Estimated by a model fitted to DFT

compound  method  remark  work of separation [J/m²]
P6/mmm LaCu₂(0001)/Pnma germanium selenide (001) junction  ML-predicted r2SCAN+rVV10  this method failed a lab check: work of separation  1.8
Pm3̄m LaPb₃(100)/I4/mmm Sr₃Ti₂O₇(001) junction  ML-predicted r2SCAN+rVV10  this method failed a lab check: work of separation  0.79